Rough figures, taken from calculations and perturbed at random.

In this work, the change in electron Schottky barrier height for substitutional In on Si site 1 of plane 3, with 4 Si nearest neighbors, in sample 7 of an amorphous Ti0.50Si0.50 contact to Si at the approximate r2SCAN (VASP, unrelaxed) level is 0.47 eV.
Approximate r2SCAN+rVV10 with HSE06 band edges predicts the hole barrier from ZrNBr into BiOCl for a bilayer with BiOCl on top of ZrNBr (remark: this method failed a lab check: barrier for holes) to be 1.5 eV.
Evaluating the E_bind for neutral defects (positive = bound) for a pair made of Si at the B position and an As-on-B antisite in zinc-blende boron arsenide with approximate HSE06 gives 0.0 eV.
Estimated E_bind for neutral defects (positive = bound) for a pair made of Zr at the Si position and C at the Si position in alpha-quartz silica (P3221) (approximate HSE06): about 0.95 eV.
